Estimates, from a fitted model

Columns: ML-estimated volume per atom [Å³]; ML-estimated formation enthalpy [eV/atom]; ML-estimated highest phonon frequency [cm⁻¹]; ML-estimated thermal conductivity [W/(m K)]
P-1 Ba$_{5}$S$_{4}$Br$_{2}$O$_{12}$ | 18.27 -2.4 1043 1.61
Ni2FeClO3 | 12.51 -1.4 694 6.2
YbGaSi | 19.88 -0.60 339 13.4
V$_{6}$H$_{4}$BrNF$_{2}$ | 10.48 -1.1 1349 2.50
PdSc$_{2}$ | 20.3 -0.69 243 9.9
Imma CrCoC$_{2}$N$_{3}$F$_{5}$ | 13.84 -1.3 1846 2.12
EuHoCuTe$_{3}$ | 28.9 -1.3 160 1.11
RbTa(SiO$_{3}$)$_{3}$ | 14.64 -3.0 1165 2.42